These notes report only estimates from a machine-learned model of what the named methods would give, not calculations or measurements. Some random noise has been added.

For the bulk-to-interface transfer energy (dopant energy at the best interface site minus that in the semiconductor) of N at a site normally held by Si at the plane of contact between Pd (fcc) and Si(111) (remark: an idealized interface), surrogate r2SCAN yields -2.0 eV.
The dopant segregation energy that surrogate r2SCAN assigns to an interface between Pd (fcc) and Ge(001) containing substitutional P on the Ge site (remark: an idealized interface) is -0.9 eV.
When C on Si's site next to Co on Si's site in diamond cubic Si (Fd-3m) is treated with surrogate HSE06, the binding energy (positive = bound) for neutral pair from neutral constituents is 0.38 eV.
Surrogate r²SCAN+rVV10 | the Nb(110)/Ta-terminated Ta2B(001) interface with 9.0e14 B atoms per square centimetre (remark: this method has passed no lab check, and failed one on pairs that react) | work of separation after relaxation | 5.40 J/m2
Surrogate HSE06 predicts the total neutral-cluster binding energy for a vacancy whose nearest neighbours include two Bi and two C in diamond cubic Si (Fd-3m) to be 4.98 eV.
The pair binding energy for neutral defects (positive if bound) obtained with surrogate HSE06 for a pair made of N on a lattice site and the vanadium interstitial in Si is 2.3 eV.
At the surrogate r2SCAN level, the segregation energy (dopant energy at the best interface site minus that inside the semiconductor) for B substituting for Si at the SiGe(001) face beneath a layer of a-Hf0.9Si0.1O1.45N0.36 (remark: an idealized interface; a learned potential made the glass) is -0.66 eV.
For the pairing energy (positive = bound) for neutral defects for a pair made of a Be atom occupying a Si lattice site and vanadium at an interstitial site in zinc-blende SiGe (F-43m, cubic, compositionally ordered alloy), the surrogate HSE06 value is 2.2 eV.
For a nearest-neighbor Al_Ti–Y_Sr pair in tetragonal SrTiO3 (I4/mcm), the binding energy (positive if they attract) (between neutral defects) at the surrogate HSE06 level of theory is 3.1 eV.
System: Ga on Zr's site next to interstitial Pd in ZrSiO4 (I41/amd); functional: surrogate HSE06; Eb (neutral pair from neutral constituents, positive if bound): about 6.1 eV.
According to surrogate HSE06, the pair dissociation energy (energy needed to split the neutral pair into isolated neutral defects) for a pair of adjacent defects in 1L MoTe2 comprising the Y_Te substitutional defect and Si occupying one Te site equals 1.5 eV.
The surrogate r2SCAN result for the segregation energy (dopant energy at the best interface site minus that inside the semiconductor) of one Pt atom in an interstitial position at the plane of contact between a-Ta0.6Si0.4O2.3 and Si(001) (remark: an idealized interface; a learned potential made the glass) is -0.70 eV.
